Ba4Fe6CoNi2Ir3 [R-3m] was studied in ML-r2SCAN, where its density of states at the Fermi level equals 0.59 per eV per atom.

Sr3Ni2Sn3 [R-3c] was studied in ML-r2SCAN, where its absorptive part of the interband relative permittivity at 3 eV equals 9.